Approximate values: calculated results with some random noise added.

Going by approximate HSE06, the pairing energy (energy released on pairing) for neutral defects for substitutional Zn on the Al site neighboring substitutional La on the Al site in corundum (Al2O3) should be about 0.87 eV.
Within the approximate r²SCAN+rVV10 approximation, the ideal work of separation (W_sep) for Tl(0001) on YVO4(110) (zircon structure) (remark: this method failed a lab check: a work of adhesion's change between two substrates) takes the value 0.37 J/m².
Evaluating the charge-state transition level (2+/0) under the CBM for O on C's site next to interstitial O in 4H-SiC (P63mc) with approximate HSE06 gives about 2.94 eV.
The approximate HSE06 result for the pairing energy (energy released on pairing) for neutral defects of the H interstitial neighboring substitutional F on the O site in InGaZnO4 (P2/m, chemically ordered alloy) is about 0.2 eV.
We consider interstitial S diffusion in AlN (q=-2) (remark: r2SCAN's barrier changed by +0.35 eV from the smaller supercell to the larger, so it may not be converged in the cell's size), for which the approximate r²SCAN upper bound on the 3D migration barrier is 1.53 eV.
Note that the approximate r²SCAN+rVV10 with HSE06 band edges CBM of the film relative to the substrate for GaSe(0001) (P63/mmc) grown on rhombohedral MoS2(0001) is 0.85 eV.
Q: What is the approximate HSE06 charge-state transition level (-/2-) referenced to the VBM for substitutional Ti on the Hf site neighboring substitutional N on the O site in m-HfO2? A: 4.18 eV.
At the approximate HSE06 level, the charge-state transition level (2+/0) under the CBM for the H interstitial neighboring substitutional Se on the As site in GaAs is 1.01 eV.
The short answer is that the approximate r²SCAN solute partitioning energy from silicon into Si0.75Ge0.25 for the Si0.75Ge0.25/Si(110) interface containing Cl interstitials (sheet concentration of 1.19×10¹⁴ atoms/cm²) (remark: the alloy is an ordered stand-in) is 0.0 eV.
